According to ML-r2SCAN+rVV10, amorphous Si57Bi37Hf6 oxide (remark: a learned potential made the glass) has a density of 5.31 g/cm³. At the ML-r2SCAN+rVV10 level, amorphous Si71Mo29 oxide (remark: a learned potential made the glass) shows a density of 3.00 g/cm³. At the ML-r2SCAN+rVV10 level, non-crystalline germanium-arsenic-tellurium-selenium (21 at.% Ge, 53 at.% As, 6 at.% Te and 20 at.% Se) (remark: a learned potential made the glass) shows a density of 4.80 g/cm³. According to ML-r2SCAN+rVV10, non-crystalline Al33.2Mg14.9O25.9N25.9 (remark: a learned potential made the glass) has a density of 2.96 g/cm³. According to ML-r2SCAN+rVV10, non-crystalline Si30.2Ta6.7Mg2.4O23.7N37.1 (remark: a learned potential made the glass) has a density of 4.18 g/cm³. According to ML-r2SCAN+rVV10, amorphous Sb26Ge7Se67 (remark: a learned potential made the glass) has a density of 4.90 g/cm³. At the ML-r2SCAN+rVV10 level, amorphous Sn50Ge27In23 oxide (remark: a learned potential made the glass) shows a density of 6.10 g/cm³. At the ML-r2SCAN+rVV10 level, non-crystalline Al-Hf-Ti-O (cation ratio Al:Hf:Ti = 40:33:27) (remark: a learned potential made the glass) shows a density of 5.82 g/cm³. At the ML-r2SCAN+rVV10 level, amorphous Ga15Se42Te43 (remark: a learned potential made the glass) shows a density of 5.14 g/cm³. According to ML-DFT-r2SCAN, amorphous Zr39B44Co17 (remark: a learned potential made the glass) has a density of 6.47 g/cm³. At the ML-r2SCAN+rVV10 level, non-crystalline Al-doped Ta2O5 (8 cation % Al) (remark: a learned potential made the glass) shows a density of 7.22 g/cm³. At the ML-r2SCAN+rVV10 level, non-crystalline barium-silver-tellurium-selenium (23 at.% Ba, 20 at.% Ag, 34 at.% Te and 23 at.% Se) (remark: a learned potential made the glass) shows a density of 5.90 g/cm³. At the ML-r2SCAN+rVV10 level, non-crystalline Si20.6Ca11.1Y7.9O53.2N7.3 (remark: a learned potential made the glass) shows a density of 3.31 g/cm³. At the ML-r2SCAN+rVV10 level, non-crystalline Pb-doped HfO2 (11 cation % Pb) (remark: a learned potential made the glass) shows a density of 9.36 g/cm³. At the ML-DFT-r2SCAN level, amorphous Ni79B9Zr12 (remark: a learned potential made the glass) shows a density of 8.49 g/cm³. At the ML-r2SCAN+rVV10 level, amorphous Ge28Se12Nb60 (remark: a learned potential made the glass) shows a density of 7.51 g/cm³. At the ML-r2SCAN+rVV10 level, amorphous Si83Mg17 oxynitride with 62% N (remark: a learned potential made the glass) shows a density of 2.87 g/cm³. At the ML-r2SCAN+rVV10 level, non-crystalline Hf-Zr-Ta-La-O (cation ratio Hf:Zr:Ta:La = 75:12:10:3) (remark: a learned potential made the glass) shows a density of 8.80 g/cm³. At the ML-r2SCAN+rVV10 level, non-crystalline indium-arsenic-sulfur (45 at.% In, 18 at.% As and 37 at.% S) (remark: a learned potential made the glass) shows a density of 5.32 g/cm³. At the ML-r2SCAN+rVV10 level, non-crystalline La-doped ZnO (17 cation % La) (remark: a learned potential made the glass) shows a density of 5.76 g/cm³. According to ML-r2SCAN+rVV10, non-crystalline Ti-Y-La-O (cation ratio Ti:Y:La = 71:22:7) (remark: a learned potential made the glass) has a density of 4.48 g/cm³. At the ML-r2SCAN+rVV10 level, non-crystalline Ba-doped Bi2O3 (10 cation % Ba) (remark: a learned potential made the glass) shows a density of 7.90 g/cm³. At the ML-r2SCAN+rVV10 level, non-crystalline antimony-tellurium-selenium (45 at.% Sb, 21 at.% Te and 34 at.% Se) (remark: a learned potential made the glass) shows a density of 5.55 g/cm³. At the ML-r2SCAN+rVV10 level, amorphous Ta53Nb36Si11 oxide (remark: a learned potential made the glass) shows a density of 5.66 g/cm³. At the ML-r2SCAN+rVV10 level, non-crystalline Si-La-B-O (cation ratio Si:La:B = 74:20:6) (remark: a learned potential made the glass) shows a density of 3.18 g/cm³. According to ML-r2SCAN+rVV10, amorphous P14Te86 (remark: a learned potential made the glass) has a density of 5.45 g/cm³. According to ML-DFT-r2SCAN, non-crystalline molybdenum-titanium-silicon-boron (43 at.% Mo, 12 at.% Ti, 8 at.% Si and 37 at.% B) (remark: a learned potential made the glass) has a density of 7.40 g/cm³. At the ML-r2SCAN+rVV10 level, non-crystalline La-doped HfO2 (6 cation % La) (remark: a learned potential made the glass) shows a density of 9.30 g/cm³. According to ML-r2SCAN+rVV10, non-crystalline Y15.7Zr12.9Ca6.7Hf3.9O54.7N6.1 (remark: a learned potential made the glass) has a density of 5.34 g/cm³. According to ML-r2SCAN+rVV10, amorphous Si89H11 oxynitride with 55% N (remark: a learned potential made the glass) has a density of 2.76 g/cm³. At the ML-r2SCAN+rVV10 level, amorphous W17Zn62S21 (remark: a learned potential made the glass) shows a density of 7.78 g/cm³. At the ML-r2SCAN+rVV10 level, non-crystalline Ta-Pb-Nb-O (cation ratio Ta:Pb:Nb = 55:37:8) (remark: a learned potential made the glass) shows a density of 7.70 g/cm³.